Estimates, from a fitted model

# ML-estimated melting point [K]; ML-estimated shear modulus [GPa]; ML-estimated bulk modulus K [GPa]; ML-estimated energy of formation [eV/at.]; ML-estimated room-temperature thermal conductivity [W/m·K]
cubic CeCs<sub>3</sub>Br<sub>6</sub> (space group Fm-3m) 1002 6.2 13.5 -2.16 0.54
Nd5NiSbO11 2175 66 148 -3.09 1.5
orthorhombic potassium magnesium chloride (space group Pnma) 808 15.1 28.7 -2.29 1.5
LaSbI<sub>3</sub>Br<sub>3</sub> 718 7.6 15.3 -1.16 0.41
SbHo<sub>2</sub> 2226 38.7 69 -0.99 8
WCo<sub>8</sub> 1589 96 208 0.00 25
K8SiO6 1076 15.0 38.2 -1.92 1.3
GaI6Cl3 364 4.33 8.5 -0.52 0.65
NaSiNO 1603 64 100 -1.97 7.2
Bi<sub>2</sub>OsGd<sub>6</sub> 1557 27.5 56 -0.62 2.1
strontium orthogermanate 2056 43.7 88 -2.86 2.6
orthorhombic Ge<sub>0.84</sub>Nb<sub>0.16</sub>O<sub>0.0018</sub> (space group Cmcm) 1104 78 109 -0.16 17
Zr<sub>2</sub>Sb 2195 40.9 104 -0.81 10
Pb<sub>2</sub>PrCs<sub>5</sub>Br<sub>6</sub>Cl<sub>6</sub> 866 7.0 14.4 -1.90 0.27
ReY<sub>3</sub>S<sub>8</sub> 1607 33.8 75 -1.64 2.3
Ba3DyEr6NbO16 2253 69 135 -3.64 1.3